Estimates, from a fitted model

HgCo4S8 (C2/m) | ML-estimated work function | 4.54 electron volts